compound  space group  theory  remark  result
sodium protactinium sulfide (Na₂PaS₃)  #12  ML-r2SCAN meta-GGA  -  εs 12.7
a-SiO₂ covered by Os₃Bi  -  ML-r2SCAN meta-GGA  a learned potential made the glass  unrelaxed Wad 0.06 J/m2